Bear in mind that Mo6Sc6Ba2O29 has an ML-estimated transverse sound velocity of 2.94 km s⁻¹.